Machine-learning estimates, not calculations

{"compound": "4H-silicon carbide", "system": "gallium–fluorine defect pair (Ga_C–F_C)", "method": "estimated DFT-HSE06", "remark": "shallow levels aren't counted", "transition level above valence band (+2/+1) [eV]": 1.31}
{"compound": "zircon-type hafnium silicate", "system": "iron–copper defect pair (Feᵢ–Cu_Si)", "method": "estimated DFT-HSE06", "remark": "shallow levels aren't counted", "transition level above valence band (-1/-2) [eV]": 4.27}
{"compound": "low quartz (silica)", "system": "vacancy–boron defect pair (V_Si–B_Si)", "method": "ML-estimated DFT-HSE06", "remark": "shallow levels aren't counted", "transition level above valence band (-4/-5) [eV]": 6.28}
{"compound": "Si (silicon)", "system": "beryllium–silver defect pair (Beᵢ–Ag_Si)", "method": "ML-estimated DFT-HSE06", "remark": "shallow levels aren't counted", "transition level above valence band (0/-1) [eV]": 0.88}
{"compound": "hexagonal La2O3", "space_group": "P-3m1", "system": "C on O's site next to interstitial C", "method": "ML-predicted DFT-HSE06", "remark": "shallow levels aren't counted", "transition level above valence band (+8/+6) [eV]": 1.69}
{"compound": "rhombohedral LAO", "space_group": "R3̄c, no. 167", "system": "magnesium–carbon defect pair (Mg_Al–C_O)", "method": "surrogate DFT-HSE06", "remark": "shallow levels aren't counted", "transition level above valence band (+1/-1) [eV]": 2.93}
{"compound": "HfZrO₄ (HZO)", "space_group": "Pc, no. 7", "system": "beryllium–vacancy defect pair (Beᵢ–V_O), compositionally ordered alloy", "method": "surrogate DFT-HSE06", "remark": "shallow levels aren't counted", "transition level above valence band (+4/+2) [eV]": 3.01}
{"compound": "anatase (TiO₂)", "system": "defect pair of a K-on-Ti substitution and interstitial F", "method": "ML-estimated DFT-HSE06", "remark": "shallow levels aren't counted", "transition level above valence band (0/-2) [eV]": 1.3}